Estimates for ideal, clean interfaces

Task: estimate the ML-r²SCAN+rVV10 result for the OsO$_2$(101)/Au(111) interface (remark: this method has passed no lab check, and failed one on pairs that react).
Answer: W$_{sep}$ 1.4 J/m²

Task: estimate the ML-r²SCAN+rVV10 result for the β-gallia-type Ga$_2$O$_3$(100)/Ir(111) interface (remark: this method failed a lab check: a work of adhesion's change between two substrates).
Answer: W$_{sep}$ 0.9 J/m²

Task: estimate the ML-r²SCAN+rVV10 result for P42/mnm TaO2(110) on Cmcm ScGe(111).
Answer: W$_{sep}$ 1.35 J/m²

Task: estimate the ML-r²SCAN+rVV10 result for the LaScO$_3$(010)/La(001) interface (remark: this method failed a lab check: a work of adhesion's change between two substrates).
Answer: W$_{sep}$ 2.07 J/m²

Q: What does ML-r²SCAN+rVV10 give for P42/n Zr3Si(100) on Fm-3m SrO(100) (remark: this method failed a lab check: work of separation)?
A: The W$_{sep}$ is 1.48 J/m².

Task: estimate the ML-r²SCAN+rVV10 result for a cubic TiW(110) [bcc (110)]/orthorhombic Bi$_2$O$_2$S(110) stack (remark: this method failed a lab check: work of separation).
Answer: W$_{sep}$ 3.02 J/m²

Q: What does ML-r²SCAN+rVV10 give for a cubic ZnAl$_2$O$_4$(111)/orthorhombic SnWO$_4$(010) stack?
A: The W$_{sep}$ is 2.38 J/m².

Q: What does ML-r²SCAN+rVV10 give for a rhombohedral BiAlO$_3$(11-20)/monoclinic HfSe$_3$(001) stack?
A: The W$_{sep}$ is 0.34 J/m².

Task: estimate the ML-r²SCAN+rVV10 result for a hexagonal Lu(10-10)/TiSi$_2$(010) (Cmcm) stack.
Answer: W$_{sep}$ 3.61 J/m²

Task: estimate the ML-r²SCAN+rVV10 result for P63/mmc Mg(0001) on Pm-3m ScRh3(100).
Answer: W$_{sep}$ 3.65 J/m²

Task: estimate the ML-r²SCAN+rVV10 result for the TiO2-terminated SrTiO$_3$(001)/Ag(111) interface (remark: this method failed a lab check: a work of adhesion's change between two substrates).
Answer: W$_{sep}$ 0.86 J/m²

Task: estimate the ML-r²SCAN+rVV10 result for P42/n Hf3Ge(110) on P21/c La2Si2O7(011) (remark: this method failed a lab check: work of separation).
Answer: W$_{sep}$ 1.78 J/m²